1. Ca4Mg5BeMoIr2 (P-1, No. 2): ML-r²SCAN imaginary part of the dielectric constant due to interband transitions at 0.5 eV 77
2. Sr2Cu2Sb (Fdd2, No. 43): ML-r²SCAN imaginary part of the dielectric constant due to interband transitions at 0.5 eV 19
3. ScCo4Zn (F-43m): ML-r²SCAN imaginary part of the dielectric constant due to interband transitions at 0.5 eV 86
4. Mg5Pd6Cu (Immm, No. 71): ML-r²SCAN imaginary part of the dielectric constant due to interband transitions at 0.5 eV 56
5. YPdAgAu (R3, No. 146): ML-r²SCAN imaginary part of the dielectric constant due to interband transitions at 0.5 eV 48
6. ZnGa8 (I4/mmm, No. 139): ML-r²SCAN imaginary part of the dielectric constant due to interband transitions at 0.5 eV 169
7. Sr3Au2Ge4 (C2/m, No. 12): ML-r²SCAN imaginary part of the dielectric constant due to interband transitions at 0.5 eV 27
8. Y3Al3Zn2AgPtAu7 (P4/nmm, No. 129): ML-r²SCAN imaginary part of the dielectric constant due to interband transitions at 0.5 eV 109
9. Sm2Fe3Zn9P7 (Pmc2_1, No. 26): ML-r²SCAN imaginary part of the dielectric constant due to interband transitions at 0.5 eV 17
10. CaIr6Sn4 (P-6m2, No. 187): ML-r²SCAN imaginary part of the dielectric constant due to interband transitions at 0.5 eV 49
11. Rh9InRu2 (P4/mmm, No. 123): ML-r²SCAN imaginary part of the dielectric constant due to interband transitions at 0.5 eV 196
12. Zr7Co2Pt2 (Imm2, No. 44): ML-r²SCAN imaginary part of the dielectric constant due to interband transitions at 0.5 eV 95
13. YZrIn (P-62m, No. 189): ML-r²SCAN imaginary part of the dielectric constant due to interband transitions at 0.5 eV 42
14. BaCu6Al12 (R-3m, No. 166): ML-r²SCAN imaginary part of the dielectric constant due to interband transitions at 0.5 eV 105
15. Y5CTe4 (I4/mmm, No. 139): ML-r²SCAN imaginary part of the dielectric constant due to interband transitions at 0.5 eV 22
16. ScAg3Zn2 (P4/m, No. 83): ML-r²SCAN imaginary part of the dielectric constant due to interband transitions at 0.5 eV 76
17. MgZr2Zn2 (Immm): ML-r²SCAN imaginary part of the dielectric constant due to interband transitions at 0.5 eV 53
18. Ho5Ni2Sn (I4/mcm): ML-r²SCAN imaginary part of the dielectric constant due to interband transitions at 0.5 eV 68
19. K2Pt3Ge3 (P-62m, No. 189): ML-r²SCAN imaginary part of the dielectric constant due to interband transitions at 0.5 eV 21
20. Y8ZnIn8Si8Pd (P3m1): ML-r²SCAN imaginary part of the dielectric constant due to interband transitions at 0.5 eV 42
21. Ti3Mn6Co2SnIr2 (P3m1): ML-r²SCAN imaginary part of the dielectric constant due to interband transitions at 0.5 eV 55
22. Nb2Tl3Si (P6_3/mmc, No. 194): ML-r²SCAN imaginary part of the dielectric constant due to interband transitions at 0.5 eV 57
23. Rh2NbPd9 (P4/mmm, No. 123): ML-r²SCAN imaginary part of the dielectric constant due to interband transitions at 0.5 eV 126
24. Hf2Rh5Ga (Pbam, No. 55): ML-r²SCAN imaginary part of the dielectric constant due to interband transitions at 0.5 eV 54